Estimates, from a fitted model

For each compound: ML-estimated low-frequency dielectric constant; ML-estimated Debye temperature θ_D [K]; ML-estimated shear modulus [GPa]
Mg0.24Fe0.76O = 16.1, 531, 64
YTiNbO6 [#60] = 24.9, 525, 71
Ba2NiGe2O7 = 9.0, 362, 36.9
Rh2MgSnO6 = 11.6, 472, 82
Bi2S6O21 = 14.8, 296, 19.9
ScBr3 = 7.3, 165, 10.0
Sr4Nb2FeAs2O15 = 13.7, 385, 38.5
Pr0.99Nd0.01ScO3 [#62] = 24.6, 520, 88
Zn0.8Ba1.2YNbCe0.016O6.032 = 30.5, 421, 67
AlV3Cu2Se2O15 = 11.3, 388, 31.9
K7Cu2F11 = 5.7, 310, 16.3
Ba2Ho0.94Gd0.06NbCe0.018O6.036 = 40.2, 432, 80
MgGeSb2O8 = 11.7, 591, 101
Sr2NiSi2O7 = 8.4, 491, 47.5
Eu2CrSbO7 = 16.8, 453, 85
CdGe4Mn2S12 = 9.4, 257, 18.0
Cs2Na2SiO4 = 9.3, 283, 20.3
Sr5LaBi6SbO18 = 31.9, 293, 34.6
Gd3HfTaO9 = 25.0, 420, 85
La2MgZrO6 = 25.9, 474, 80
Ba2LaNb0.2As0.8Ce0.018O6.036 = 19.5, 351, 45.4
ErSeNbO6 [#60] = 17.5, 358, 41.6
CaDy2BeO5 = 19.2, 473, 80
CaV4Ag2Se3O18 = 13.4, 329, 25.0